Surrogate-model predictions

Within surrogate r2SCAN+rVV10, P63/mmc Re(10-10) on I4/mcm Ta2B(001) is found to have a work of separation (WoS) of 5.79 J/m2. Within surrogate r2SCAN+rVV10, Fm-3m BaS(100) on Pnma YF3(010) is found to have a work of separation (WoS) of 0.38 J/m2. the diamond-type C(001)–Hf(0001) interface was studied in surrogate r2SCAN+rVV10 (remark: this method failed its lab check), where its interfacial cleavage energy equals 4.61 J/m2. Within surrogate r2SCAN+rVV10, CaCrO₄(100) (I4₁/amd) deposited on GeTe(110) (Fm-3m) is found to have a work of separation (WoS) of 0.45 J/m2. Pt₃Si(110) (C2/m) deposited on MgAu(111) (Pm-3m) was studied in surrogate r2SCAN+rVV10, where its work of separation (WoS) equals 2.6 J/m2. Within surrogate r2SCAN+rVV10, RuAl(111) (Pm-3m) deposited on Au(111) (Fm-3m) is found to have a work of separation (WoS) of 3.31 J/m2. SrHg(100) (Pm-3m) deposited on MoP(10-10) (P-6m2) was studied in surrogate r2SCAN+rVV10, where its work of separation (WoS) equals 2.35 J/m2. I-4 Zr3Te(100) on Pm-3m ThTe(110) was studied in surrogate r2SCAN+rVV10, where its work of separation (WoS) equals 2.02 J/m2.